Machine-learning estimates, not calculations

When the F_As-Mn_i pair in zinc-blende AlAs is calculated with estimated HSE06, the pair binding energy (F_As(+2) + Mn_i(+1) → F_As–Mn_i(+3)) is -0.23 eV.